Surrogate-model predictions

ML-predicted r2SCAN+rVV10 predicts that monoclinic aluminum niobate (20-1)/trigonal barium antimonate (11-20) has a work of separation of 0.72 J/m2. ML-predicted r2SCAN+rVV10 gives hexagonal Zr5Si3 (10-10)/cubic scandium oxide (110) (remark: this method failed a lab check: work of separation) a work of separation of 1.93 J/m2. ML-predicted r2SCAN+rVV10 predicts that P-31m PbSb2O6(11-20) on Pbcm PbO(100) has a work of separation of 0.46 J/m2. ML-predicted r2SCAN+rVV10 gives hexagonal SrAg5 (0001)/fluorite calcium fluoride (111) (remark: this method failed a lab check: work of separation) a work of separation of 0.57 J/m2.